Neural-network predictions (not calculations):

ML-r2SCAN+rVV10 run on Bi(0001)/Li-ended LiAlO2(101) stack (remark: this method failed a lab check) finished: ideal work of separation = 0.25 J/m²
ML-r2SCAN+rVV10 run on V(110)/B-ended TaB2(0001) stack (remark: this method failed a lab check) finished: ideal work of separation = 5.81 J/m²